Formula; Symmetry; System; Theory; Remark; Result
Fe2W3O12; Pbcn; W and Fe on each other's sites, charge: 0; ML-r²SCAN+U; -; antisite pair formation energy (nearby sites) 3.76 eV
crystalline Nb3YN4/a-HfO2, with 4.5 interfacial O atoms per nm²; -; -; ML-r²SCAN; "a learned potential made the glass; this method failed a lab check"; eWF 4.52 eV
(0 1 0) triclinic ordered Mg0.25Hg0.75O surface; #2; from the bulk band edges; ML-HSE; -; IP 6.50 eV
C6H17Ag2N3O5S2; P21; -; ML-r²SCAN+rVV10; -; enthalpy of formation -0.42 eV/atom
(1 0 0) orthorhombic RbH2PTe2 surface; #62; from the bulk band edges; ML-HSE; -; IP 4.86 eV
(0 1 0) orthorhombic Ca2Nd2Al4TeS10 surface; #66; from the bulk band edges; ML-HSE; 4f levels left out; IP 6.01 eV
Tl3CdBr5; I4/mcm; -; ML-HSEsol; -; estimated energy gap 3.30 eV
triclinic ordered CaMg0.5Zn0.5SO; #1; -; ML-r²SCAN; -; shear modulus G 36.6 GPa
(1 1 0) tetragonal Ga7Sn surface; #139; -; an ML model of the study of adsorption in HSE06 (starting from r²SCAN's structures); -; HSE06-calculated sulfur adsorption energy ΔE_S -0.53 eV
tetragonal HfIr3Ga2; #123; -; ML-r²SCAN; -; enthalpy of formation -0.70 eV/atom
trigonal Li2Mg3SnP4; #164; -; ML-r²SCAN; -; static relative permittivity 19.6
(0 1 1) monoclinic GeTi3O8 surface; #13; -; ML-r²SCAN; -; IP 8.09 eV